Machine-learning estimates for real and hypothetical materials (not simulated directly).

Within ML-r2SCAN+U, Li9La2Fe6Cu3O20 (Cm) (300 K) is found to have a median relaxation time of heat-carrying phonons of 6.6 ps.